Estimates, from a fitted model

# ML-estimated direct gap [eV]; ML-estimated atomic volume [Å³]; ML-estimated highest phonon frequency [cm⁻¹]; ML-estimated bulk modulus [GPa]; ML-estimated Debye temperature θ_D [kelvin]
CsLiSeO₄, 6.00, 17.91, 949, 23.2, 241
Rb₂PdO₂, 2.74, 18.30, 505, 61, 272
Rh(GaP)₃, 1.46, 17.66, 402, 103, 394
Ta0.23Hf0.5N0.5O1.77, 3.47, 12.73, 1085, 149, 382
Al4Si3C6, 3.23, 10.95, 899, 191, 857
(CF₃NF₃)₃Sb₂I₉, 2.92, 22.4, 1659, 10.5, 129
Sr₃Ag₂Sn₂Se₈, 1.81, 26.8, 208, 42.3, 197
InSI, 2.96, 31.8, 339, 18.8, 149
ZnCoAgSe₃, 1.06, 21.4, 256, 56, 203
Ba₂Nd₃Er₄Al₃O₁₇, 5.74, 13.31, 777, 149, 449
CsSe, 2.27, 43.9, 212, 13.7, 123
Rb₂LiBiI₂Br₄, 2.95, 36.6, 227, 14.6, 129
monoclinic Rh(SiP)₃ (P2₁), 1.82, 16.42, 517, 127, 561
MnH₄, 3.41, 7.07, 2130, 46.4, 537
TaNiO₄, 1.52, 10.55, 825, 191, 448
Cs₂NiC₂, 2.16, 28.0, 1819, 26.7, 172